the (210) AlSnRh$_2$ surface in P4/mmm was studied in ML-BEEF-vdW, on RPBE's structures, where its adsorption energy of CO by BEEF-vdW equals -1.2 eV. The (111) surface of MgCr2S4 in Fd-3m was studied in an ML model of the study of adsorption in HSE06+D4 (starting from r2SCAN+rVV10's structures), where its adsorption energy of CO by HSE06+D4 equals -0.9 eV. Within ML-BEEF-vdW, on RPBE's structures, the (10-14) ScTa$_2$In$_2$C$_2$ surface in P6$_3$/mmc is found to have an adsorption energy of CH3 by BEEF-vdW of 0.0 eV. Within ML-RPBE, the (111) Ti$_2$CuGa$_3$ surface in Cm is found to have an adsorption energy of O by RPBE of -1.5 eV. the (010) Cu$_2$Zn$_2$O$_3$ surface in C2 was studied in an ML model of the study of adsorption in HSE06+D4 (starting from r2SCAN's structures), where its adsorption energy of H by HSE06+D4 equals 0.2 eV. the (110) PdGa$_2$ surface in I4/mcm was studied in ML-RPBE, where its adsorption energy of H by RPBE equals 0.1 eV. the (11-23) Mg$_3$WS$_6$ surface in R3 was studied in ML-BEEF-vdW, on RPBE's structures, where its adsorption energy of CO by BEEF-vdW equals -0.6 eV. the (100) Sr$_2$LaCuNi$_2$Mo$_2$O$_{12}$ surface in P2$_1$ was studied in an ML model of the study of adsorption in HSE06+D4 (starting from r2SCAN's structures), where its adsorption energy of CO by HSE06+D4 equals -1.2 eV. The (11-1) surface of V20Ga10As2C3N5 in C2 was studied in ML-r2SCAN, where its adsorption energy of CO by r2SCAN equals -2.2 eV. Within ML-RPBE, the (10-11) surface of Ca3InN3 in P63/m is found to have an adsorption energy of O by RPBE of 0.1 eV. Within an ML model of the study of adsorption in HSE06 (starting from r2SCAN+rVV10's structures), the (111) Sc$_3$SiC surface in Pm-3m is found to have an adsorption energy of NH3 by HSE06 of -1.4 eV. the (100) CdSe$_6$Cl$_2$ surface in P-1 was studied in ML-r2SCAN, where its adsorption energy of H by r2SCAN equals 0.6 eV.